At the ML-r²SCAN with HSE06 band edges level, a Zr5Si3/O-terminated diamond(111) Schottky junction (remark: this method failed a lab check) shows a Schottky barrier Φn of 3.4 eV. At the ML-r2SCAN level, a-Ti0.24Si0.45H0.31 (ρ = 2.325 g/cm³) (remark: a learned potential made the glass) shows an ε(0) of 18.